formula & space group & system & method & remark & result \\
\hline
Cl2 Ge2 N1 Zr4 & P-3m1, trigonal & - & ML-r2SCAN+D4 & - & rigidity modulus 29.8 GPa \\
Ge/InP on InP(110) & - & - & ML-HSE06 + SOC & this method failed a lab check & valence band lineup (first layer measured from the second layer) 1.05 eV \\
Ge3 S1 & Cmcm, orthorhombic & (112)-oriented surface & ML-r2SCAN & - & γ_surf 0.56 J m-2 \\
Bi1 C1 Ta2 & P6_3/mmc, hexagonal & (0001)-oriented surface & ML-r2SCAN+rVV10 & - & work function 4.52 eV \\